ML-r2SCAN+rVV10 predicts that amorphous Si68B30La2 oxide (remark: a learned potential made the glass) has a Young's modulus (Y) of 48.6 GPa.
an ML model of a dielectric-dependent hybrid+SOC predicts that β-Al0.75In0.25GaO3/β-AlGaO3 on β-Y2O3(−201) (remark: this method failed a lab check) has a conduction band lineup (β-AlGaO₃ measured from β-Al₀.₇₅In₀.₂₅GaO₃) of 0.37 eV.
ML-r2SCAN+rVV10 with HSE06 band edges predicts that a film of Nb(100) [Im3̄m] on CaZrO₃(010) [Pnma] (remark: this method failed a lab check) has an n-type SBH of 1.43 eV.
ML-r2SCAN+rVV10 gives a (001)-oriented Ba₅YO₆ surface in No. 12 a surface energy σ of 0.55 J/m^2.
ML-r2SCAN with hybrid band edges predicts that amorphous Nb2Zr2O9 on 3C-SiC (remark: a learned potential made the glass; this method failed a lab check) has a conduction band lineup (Nb₂Zr₂O₉ measured from 3C-SiC) of 1.05 eV.
ML-r2SCAN with HSE06 band edges predicts that a substitutional Al impurity at the Sn site in ZnSn₂O₅ in No. 63 (defect formation energy minimized over growth conditions) (remark: further charges may be stable) has a formation energy ΔE_f with the Fermi level at the center of the bandgap of 1.49 eV.
ML-r2SCAN+rVV10 gives ordered Ba₁.₅Ca₀.₅Li₂BiSb in No. 164 an elastic shear modulus of 24.7 GPa.
ML-HSE06+SOC predicts that an InAsP (P content 37.5%)/In₀.₅₆₂₅Al₀.₄₃₇₅As₀.₆₈₇₅Sb₀.₃₁₂₅ heterostructure on InP(001) (remark: this method failed a lab check) has a valence band lineup (InAs₀.₆₂₅P₀.₃₇₅ measured from In₀.₅₆₂₅Al₀.₄₃₇₅As₀.₆₈₇₅Sb₀.₃₁₂₅) of -0.30 eV.
ML-DFT-r2SCAN gives Cs2Na2InSi11Al10P2 in P1 an elastic shear modulus of 31.6 GPa.
ML-r2SCAN with HSE06 band edges gives a substitutional F impurity at the O site in LiC₂O₂ in No. 12 (remark: further charges may be stable) a (0/+1) donor level above the valence band of 1.75 eV.
ML-r2SCAN+rVV10 with HSE06 band edges predicts that a substitutional Nb impurity at the Zr site in ordered ZrSe₀.₅S₁.₅ in No. 12 (remark: further charges may be stable) has a (-1/0) acceptor level above the valence band of 1.25 eV.
ML-HSE06+SOC predicts that In0.1875Al0.75Ga0.0625As/Zn0.4375Cd0.1875Mg0.375S0.625Se0.375 on GaAs(001) (remark: this method failed a lab check) has a valence band lineup (In₀.₁₈₇₅Al₀.₇₅Ga₀.₀₆₂₅As measured from Zn₀.₄₃₇₅Cd₀.₁₈₇₅Mg₀.₃₇₅S₀.₆₂₅Se₀.₃₇₅) of 1.32 eV.
ML-DFT-r2SCAN gives HfB₄O₈ in No. 15 a K_0 of 216 GPa.
an ML model of a learned potential predicts that amorphous Si₀.₅₆Y₀.₃₁Al₀.₁₃O₁.₁₄₅N₀.₄₂₃ has a mass density ρ_m of 3.56 g/cm³.
ML-r2SCAN with HSE06 band edges predicts that a vacancy on the N sublattice in Be₉C₃N₂ in No. 119 (remark: further charges may be stable) has a (0/+1) donor level above the valence band of 2.27 eV.
ML-DFT-r2SCAN gives NbBe₁₂ in No. 139 an elastic shear modulus of 153 GPa.
ML-r2SCAN+rVV10 with HSE06 band edges predicts that a film of TaN(112̄0) [P6̄m2] on MgF₂(100) [P4₂/mnm] (remark: this method failed a lab check) has an n-type SBH of 2.56 eV.
ML-RPBE gives a (011)-oriented Sr₂Zn₆GaIr₂ surface in No. 74 a HCOO adsorption energy (RPBE) of -2.38 eV.
ML-DFT-r2SCAN gives antifluorite Be₂C a static dielectric constant ε_0 of 13.7.
ML-r2SCAN+U gives ZnInO₃ in No. 63 an elastic shear modulus of 39.0 GPa.
ML-DFT-HSE06 gives BaGd₂Al₂O₇ in No. 10 a predicted bandgap of 5.34 eV.
ML-r2SCAN+rVV10, without spin-orbit coupling, over all directions predicts that BiScS₃ in No. 62 has an electron effective mass m* of 0.69 m₀.
ML-DFT-HSE06 gives K on the Au site in Cs₃KAu₆S₅ in No. 157 (remark: further charges may be stable) a (0/+1) donor level above the valence band of 0.32 eV.
ML-DFT-HSE06 gives amorphous Si₂₇Te₇₃ (remark: a learned potential made the glass) a predicted gap without tail states of 1.71 eV.